an ML model of the study of a defect (r2SCAN, against HSE06's band edges) predicts that Mg replacing Ac (Mg_{Ac}) in orthorhombic Ta₂Ac₂BaO₉ (Cmc2₁, No. 36) (remark: further charges may be stable) has an E_f(defect) at EF = (EV + EC)/2 for the most favorable chemical potentials of 1.5 eV. an ML model of the study of a defect (r2SCAN, against HSE06's band edges) gives interstitial As (Asᵢ) in orthorhombic Sn₃GeO₈ (Immm, No. 71) (remark: further charges may be stable) an E_f(defect) at EF = (EV + EC)/2 for the most favorable chemical potentials of 0.6 eV. ML-r2SCAN with HSE06 band edges gives interstitial Li in LiTaB2O6 (Pmn21) (in the growth that favours it most) (remark: further charges may be stable) a defect formation energy with EF halfway between the VBM and CBM of -0.8 eV. ML-r2SCAN with HSE06 band edges gives Mn vacancy in BaLaMnS4 (C2/m) (in the growth that favours it most) (remark: further charges may be stable) a defect formation energy with EF halfway between the VBM and CBM of 1.1 eV. ML-r2SCAN+rVV10 with HSE06 band edges gives Hg on the Mg site (Hg_{Mg}) in monoclinic HgMg₂S₃ (Cc, No. 9) (growth conditions giving the lowest defect formation energy) (remark: further charges may be stable) a defect formation energy with EF halfway between the VBM and CBM of 0.1 eV. ML-r2SCAN with HSE06 band edges predicts that Al replacing Sn (Al_{Sn}) in orthorhombic SnBa₂ (Pnma, No. 62) (growth conditions giving the lowest defect formation energy) (remark: further charges may be stable) has a defect formation energy with EF halfway between the VBM and CBM of 0.5 eV. ML-r2SCAN with HSE06 band edges predicts that Sm on the Ga site (Sm_{Ga}) in monoclinic GaSmO₃ (C2/m, No. 12) (growth conditions giving the lowest defect formation energy) (remark: further charges may be stable) has a defect formation energy with EF halfway between the VBM and CBM of 1.8 eV. ML-r2SCAN+rVV10 with HSE06 band edges gives interstitial Mg in BaMgSe2 (Pnma) (in the growth that favours it most) (remark: further charges may be stable) a defect formation energy with EF halfway between the VBM and CBM of 0.5 eV. ML-r2SCAN with HSE06 band edges gives Mg replacing Sc (Mg_{Sc}) in monoclinic Sc₂O₃ (C2/m, No. 12) (growth conditions giving the lowest defect formation energy) (remark: further charges may be stable) a defect formation energy with EF halfway between the VBM and CBM of -0.2 eV. an ML model of the study of a defect (r2SCAN+rVV10, against HSE06's band edges) gives interstitial Cu (Cuᵢ) in monoclinic NbTeSeI₂ (C2/m, No. 12) (remark: further charges may be stable) an E_f(defect) at EF = (EV + EC)/2 for the most favorable chemical potentials of 1.0 eV. ML-r2SCAN+rVV10 with HSE06 band edges predicts that a native Te interstitial (Teᵢ) in cubic CdTe (F-43m, No. 216) (growth conditions giving the lowest defect formation energy) (remark: further charges may be stable) has a defect formation energy with EF halfway between the VBM and CBM of 1.8 eV. ML-r2SCAN with HSE06 band edges predicts that Hf replacing Ni (Hf_{Ni}) in orthorhombic NiCO₃ (Ibca, No. 73) (growth conditions giving the lowest defect formation energy) (remark: further charges may be stable) has a defect formation energy with EF halfway between the VBM and CBM of 3.1 eV. ML-r2SCAN with HSE06 band edges gives Li replacing Sr (Li_{Sr}) in orthorhombic Sr₂PO₃N (Pnma, No. 62) (growth conditions giving the lowest defect formation energy) (remark: further charges may be stable) a defect formation energy with EF halfway between the VBM and CBM of 1.1 eV. ML-r2SCAN with HSE06 band edges predicts that a native Te interstitial (Teᵢ) in sulvanite-type TaCu₃Te₄ (growth conditions giving the lowest defect formation energy) (remark: further charges may be stable) has a defect formation energy with EF halfway between the VBM and CBM of 2.6 eV. ML-r2SCAN with HSE06 band edges predicts that Ag on the Te site (Ag_{Te}) in orthorhombic Ag₂BaTe₂ (Pnma, No. 62) (growth conditions giving the lowest defect formation energy) (remark: further charges may be stable) has a defect formation energy with EF halfway between the VBM and CBM of 1.7 eV. ML-r2SCAN with HSE06 band edges gives Sb on Ge's site in Pb3GeO5 (P21) (in the growth that favours it most) (remark: further charges may be stable) a defect formation energy with EF halfway between the VBM and CBM of 0.7 eV. ML-r2SCAN with HSE06 band edges predicts that Mn replacing B (Mn_{B}) in rhombohedral BaHfB₂O₆ (R-3c, No. 167) (growth conditions giving the lowest defect formation energy) (remark: further charges may be stable) has a defect formation energy with EF halfway between the VBM and CBM of 1.1 eV. ML-r2SCAN with HSE06 band edges predicts that Sb replacing Ge (Sb_{Ge}) in orthorhombic In₇Tl₁₅Mg₄Ge₇S₄₄ (Pnma, No. 62) (growth conditions giving the lowest defect formation energy) (remark: further charges may be stable) has a defect formation energy with EF halfway between the VBM and CBM of 0.7 eV. ML-r2SCAN with HSE06 band edges gives La replacing Ba (La_{Ba}) in monoclinic Bi₂Ba₂O₂Se₃ (C2/m, No. 12) (growth conditions giving the lowest defect formation energy) (remark: further charges may be stable) a defect formation energy with EF halfway between the VBM and CBM of 0.1 eV. ML-r2SCAN with HSE06 band edges gives a S monovacancy (V_{S}) in orthorhombic AlY₃S₆ (Pnnm, No. 58) (growth conditions giving the lowest defect formation energy) (remark: further charges may be stable) a defect formation energy with EF halfway between the VBM and CBM of -0.3 eV. ML-r2SCAN+rVV10 with HSE06 band edges predicts that Li replacing Mg (Li_{Mg}) in tetragonal ZnCdMg₂Se₄ (I-42m, No. 121) (growth conditions giving the lowest defect formation energy) (remark: further charges may be stable) has a defect formation energy with EF halfway between the VBM and CBM of 0.3 eV. an ML model of the study of a defect (r2SCAN, against HSE06's band edges) predicts that interstitial P (Pᵢ) in rhombohedral MgTe (R-3m, No. 166) (remark: further charges may be stable) has an E_f(defect) at EF = (EV + EC)/2 for the most favorable chemical potentials of 2.2 eV. an ML model of the study of a defect (r2SCAN, against HSE06's band edges) gives Cu replacing Ti (Cu_{Ti}) in orthorhombic TiSc₂O₅ (Cmc2₁, No. 36) (remark: further charges may be stable) an E_f(defect) at EF = (EV + EC)/2 for the most favorable chemical potentials of 1.8 eV. ML-r2SCAN+rVV10 with HSE06 band edges gives Nb replacing W (Nb_{W}) in monoclinic WO₈P₂ (C2/m, No. 12) (growth conditions giving the lowest defect formation energy) (remark: further charges may be stable) a defect formation energy with EF halfway between the VBM and CBM of 1.7 eV. ML-r2SCAN+rVV10 with HSE06 band edges predicts that Sb replacing Se (Sb_{Se}) in rhombohedral Ba₂SeS (R-3m, No. 166) (growth conditions giving the lowest defect formation energy) (remark: further charges may be stable) has a defect formation energy with EF halfway between the VBM and CBM of 1.0 eV. ML-r2SCAN with HSE06 band edges predicts that Li replacing Zn (Li_{Zn}) in hexagonal ZnO (P6₃mc, No. 186) (growth conditions giving the lowest defect formation energy) (remark: further charges may be stable) has a defect formation energy with EF halfway between the VBM and CBM of 0.8 eV. an ML model of the study of a defect (r2SCAN, against HSE06's band edges, with one trapped carrier's self-interaction removed) predicts that Rb replacing Ba (Rb_{Ba}) in orthorhombic SnBa₃O₄ (Pmn2₁, No. 31) (remark: further charges may be stable) has an E_f(defect) at EF = (EV + EC)/2 for the most favorable chemical potentials of -0.1 eV. ML-r2SCAN with HSE06 band edges predicts that F replacing O (F_{O}) in monoclinic Zn₂MoO₇Te (P2₁, No. 4) (growth conditions giving the lowest defect formation energy) (remark: further charges may be stable) has a defect formation energy with EF halfway between the VBM and CBM of 0.3 eV. ML-r2SCAN+rVV10 with HSE06 band edges predicts that a native Te interstitial (Teᵢ) in cubic Cd₄TeS₃ (P-43m, No. 215) (growth conditions giving the lowest defect formation energy) (remark: further charges may be stable) has a defect formation energy with EF halfway between the VBM and CBM of 2.0 eV. ML-r2SCAN with HSE06 band edges gives Li on Be's site in KBePO4 (Pna21) (in the growth that favours it most) (remark: further charges may be stable) a defect formation energy with EF halfway between the VBM and CBM of -0.5 eV. ML-r2SCAN+rVV10 with HSE06 band edges gives interstitial H (Hᵢ) in tetragonal GaInAg₂Te₄ (I-4, No. 82) (growth conditions giving the lowest defect formation energy) (remark: further charges may be stable) a defect formation energy with EF halfway between the VBM and CBM of 1.8 eV. ML-r2SCAN with HSE06 band edges predicts that Li on the Re site (Li_{Re}) in monoclinic ReLiO₃ (P2/c, No. 13) (growth conditions giving the lowest defect formation energy) (remark: further charges may be stable) has a defect formation energy with EF halfway between the VBM and CBM of 2.5 eV.